* ScV4BiO13 [P21/m]: ML-r²SCAN+rVV10 conduction-band effective mass 3.1 mₑ
* Re3Si4 [Immm], (001) surface: ML-DFT (r2SCAN) work function φ 4.54 eV
* Ir(001) on WSi2(101): ML-r²SCAN+rVV10 (remark: this method failed a lab check) ideal work of separation (W_sep) 5.15 J m⁻²
* Cu2SbH4 [I41/amd]: ML-r²SCAN+U E_form 0.12 eV atom⁻¹
* Ge12H11N5O [P-1]: ML-r²SCAN+rVV10 conduction-band effective mass 1.07 mₑ
* SrSnSe2F [P4/nmm]: ML-DFT (r2SCAN) incompressibility 43.9 GPa
* YFe14Al [Cmmm]: ML-DFT (r2SCAN) incompressibility 140 GPa
* interface of KTaO3 with BaSnO3, coherently strained to (001)-oriented Ba0.5Pb0.5TiO3: an ML model of a dielectric-dependent hybrid with spin–orbit coupling (remark: this method failed a lab check) barrier height for electrons going from KTaO3 to BaSnO3 -0.49 eV